Estimated by a model fitted to DFT

C15 NdPt2 (100) on tetragonal BiOF (001) | ML-predicted r²SCAN+rVV10 (remark: this method failed a lab check: work of separation) | work of interfacial separation: 1.46 J/m2
tetragonal Mo5Ge3 (101) on trigonal SiO2 (10-10) | ML-predicted r²SCAN+rVV10 (remark: this method failed a lab check: work of separation) | work of interfacial separation: 2.66 J/m2
δ-Ni2Si (001) on tetragonal Hf3Ge2 (110) | ML-predicted r²SCAN+rVV10 | work of interfacial separation: 4.69 J/m2
Im-3m Cs(110) on Fm-3m Cu(111) | ML-predicted r²SCAN+rVV10 | work of interfacial separation: 0.96 J/m2
pyrite-type RuSe2 (100) on cubic ZrOS (100) | ML-predicted r²SCAN+rVV10 | work of interfacial separation: 1.69 J/m2
Im-3m Na(100) on Fm-3m Co(110) | ML-predicted r²SCAN+rVV10 | work of interfacial separation: 1.32 J/m2
bcc Na (100) on tetragonal TaO2 (100) | ML-predicted r²SCAN+rVV10 | work of interfacial separation: 0.89 J/m2
β-ZrMo2O8 (20-1) on trigonal HfSe2 (0001) | ML-predicted r²SCAN+rVV10 | work of interfacial separation: 0.2 J/m2